Q: What does ML-r²SCAN give for the (211) surface of Ba2CrOsO6 in Fm-3m, no. 225?
A: The ionization energy is 3.90 eV.

Q: What does ML-r2SCAN+rVV10 give for C10H15N3O2 in P2/c, no. 13?
A: The incompressibility is 13.8 GPa.